# A fitted model's guesses for known or invented materials (not first-principles results)

| compound | theory | remark | ideal work of separation [J/m^2] |
|---|---|---|---|
| rutile-type RuO$_2$ (100)/cubic GaAs (110) interface | ML-r2SCAN+rVV10 | this method failed a lab check | 1.30 |
| rhombohedral Ag$_3$AsSe$_3$ (11$\bar{2}$0)/tetragonal GeO$_2$ (110) interface | ML-r2SCAN+rVV10 | this method failed a lab check | 0.64 |
| Pnnm NiSb2(010) on Fd-3m Pd13Te3(111) | ML-r2SCAN+rVV10 | this method failed a lab check | 2.43 |
| Fm-3m LiCl(100) on R-3m PdCoO2(01-12) | ML-r2SCAN+rVV10 | this method failed a lab check | 0.61 |
| cubic YH$_2$ (110)/monoclinic BiVO$_4$ (010) interface | ML-r2SCAN+rVV10 | this method failed a lab check | 1.88 |
| trigonal La$_2$O$_2$S (0001)/orthorhombic BaI$_2$ (100) interface | ML-r2SCAN+rVV10 | this method failed a lab check | 0.28 |
| cubic CoSi (100)/tetragonal Ba$_2$SnO$_4$ (001) interface, lattice match 2 | ML-r2SCAN+rVV10 | this method failed a lab check | 1.00 |
| trigonal ZrSe$_2$ (0001)/tetragonal CdZnTe$_2$ (112) [zincblende (110)] interface | ML-r2SCAN+rVV10 | this method failed a lab check | 0.20 |
| P6422 TaSi2(0001) on P63mc ZnO(10-10) | ML-r2SCAN+rVV10 | this method failed a lab check | 2.06 |
| Fm-3m CaO(100) on Ibam SiS2(010) | ML-r2SCAN+rVV10 | this method failed a lab check | 0.27 |
| tetragonal TiSb$_2$ (101)/trigonal Ti$_6$O (0001) interface | ML-r2SCAN+rVV10 | this method failed a lab check | 3.21 |
| tetragonal SrWO$_4$ (001)/cubic Pd$_3$Sn (110) interface | ML-r2SCAN+rVV10 | this method failed a lab check | 0.99 |
| bct In (101)/cubic LaRh$_2$ (100) interface | ML-r2SCAN+rVV10 | this method failed a lab check | 2.79 |
| P-3m1 SiTe2(10-10) on R-3m Bi2Te3(0001) | ML-r2SCAN+rVV10 | this method failed a lab check | 0.21 |
| Pm-3m RbGeI3(110) on P42/mnm SnO2(100) | ML-r2SCAN+rVV10 | this method failed a lab check | 0.43 |
| I4/mmm Ba2SnO4(001) on Fddd Sc2Te3(001) | ML-r2SCAN+rVV10 | this method failed a lab check | 0.74 |